Calculated results with some random noise added

Task: estimate the approximate HSE06 result for Li migration by the interstitial mechanism in LaAlO3 (R-3c) (rhombohedral, charge +1).
Answer: migration barrier (in all three dimensions) 0.23 eV

Task: estimate the approximate r2SCAN result for Re_Ti with a neighbouring V_Ti in C54 TiSi2 (remark: In r2SCAN the search met a form with two or more host atoms on other elements' sites, 1.6 eV under the path's top).
Answer: migration barrier (in all three dimensions) 5.33 eV

Task: estimate the approximate HSE06 result for migration of interstitial In in SiC (F-43m) (3C, charge +3).
Answer: migration energy (in all three dimensions) 3.33 eV

Q: What does approximate HSE06 give for B in interstitial configuration in charge state +1 in InP (F-43m) (zinc-blende)?
A: The kinetic barrier to long-range diffusion (in all three dimensions) is 1.12 eV.

Q: What does approximate HSE06 give for interstitial Mo in charge state +2 in GeO2 (α-quartz, unpaired electrons: 2)?
A: The energy barrier for diffusion (excluding formation) (along [0 0 1]) is 1.26 eV.

Task: estimate the approximate r²SCAN result for vanadium interstitial migration in lithium metatantalate (LiTaO₃) (R3c, rhombohedral) (rhombohedral, q=+2, unpaired electrons: 3).
Answer: three-dimensional migration energy 2.47 eV

Q: What does approximate HSE06 give for substitutional Al on the Hf sublattice diffusing with a Hf vacancy with charge -5 in polar orthorhombic HfO2 (remark: The guest and the vacancy have formal charges of one sign, so they may repel, and be kept together only by the definition)?
A: The migration energy (along [0 0 1]) is 2.01 eV.

Q: What does approximate r2SCAN give for Co interstitial, q = +1 in YOF (rhombohedral, unpaired electrons: 2) (remark: In r2SCAN the search met a form with two or more host atoms on other elements' sites, 1.6 eV under the path's top)?
A: The energy barrier for diffusion (excluding formation) (within the (0 0 1) plane) is 2.08 eV.

Task: estimate the approximate r2SCAN result for migration of interstitial bromine in ZrSiO4 (I41/amd) (zircon-type, charge +1).
Answer: hopping barrier for long-range diffusion (along [0 0 1]) 0.15 eV

Task: estimate the approximate r2SCAN result for interstitial Ni carrying total charge 0 in zinc-blende GaAs.
Answer: hopping barrier for long-range diffusion (in all three dimensions) 0.29 eV

Task: estimate the approximate r2SCAN result for the +1 state of H(i) in cubic BN.
Answer: migration energy (in all three dimensions) 0.29 eV